Machine-learning estimates, not calculations

We ran ML-r2SCAN+rVV10 on orthorhombic TiGe2(111) with a hexagonal WC(10-11) overlayer and found that its work of separation is 3.27 J/m².
When rhombohedral GeTe(11-20) with a tetragonal PtS(101) overlayer is calculated with ML-r2SCAN+rVV10, the work of separation is 0.87 J/m².
We ran ML-r2SCAN+rVV10 on tetragonal MgF2(110) with a tetragonal HgCdTe2(100) [zincblende (110)] overlayer and found that its work of separation is 0.52 J/m².
When Ag(001)/LaAlO3(11−20) is calculated with ML-r2SCAN+rVV10 (remark: this method failed a lab check: a work of adhesion's change between two substrates), the work of separation is 0.81 J/m².
We ran ML-r2SCAN+rVV10 on P4/nmm SnO(001) on C2/c SrAl4O7(110) and found that its work of separation is 0.56 J/m².
When orthorhombic Ni2Ge(100) with a tetragonal NbIr(101) overlayer is calculated with ML-r2SCAN+rVV10, the work of separation is 3.42 J/m².
We ran ML-r2SCAN+rVV10 on Cmcm TiSi2(010) on P63/mmc Sr(10-10) and found that its work of separation is 2.13 J/m².
When cubic C(111) with an orthorhombic Ag5SbS4(110) overlayer is calculated with ML-r2SCAN+rVV10, the work of separation is 1.99 J/m².
When cubic TiPtGe(100) with a cubic Pb(111) overlayer is calculated with ML-r2SCAN+rVV10 (remark: this method failed a lab check: work of separation), the work of separation is 1.73 J/m².
We ran ML-r2SCAN+rVV10 on cubic K2Te(110) with a rhombohedral NiS(02-21) overlayer (remark: this method failed a lab check: work of separation) and found that its work of separation is 0.62 J/m².
When tetragonal Cu2HgGeS4(110) with a cubic TiRe(111) overlayer is calculated with ML-r2SCAN+rVV10 (remark: this method failed a lab check: work of separation), the work of separation is 3.48 J/m².
We ran ML-r2SCAN+rVV10 on P42/mnm IrO2(101) on Fm-3m AcH2(110) and found that its work of separation is 2.52 J/m².
When hexagonal TlInS2(0001) with a rhombohedral Bi(0001) overlayer is calculated with ML-r2SCAN+rVV10 (remark: this method failed a lab check: work of separation), the work of separation is 0.28 J/m².
When Ru(0001)/RuB2(210) is calculated with ML-r2SCAN+rVV10 (remark: this method has passed no lab check, and failed one on pairs that react), the work of separation is 4.26 J/m².
We ran ML-r2SCAN+rVV10 on P6/mmm LaGa2(10-11) on Fm-3m LaH2(111) and found that its work of separation is 1.38 J/m².
We ran ML-r2SCAN+rVV10 on F-43m InP(100) on P-3m1 SrMg2Bi2(0001) and found that its work of separation is 1.22 J/m².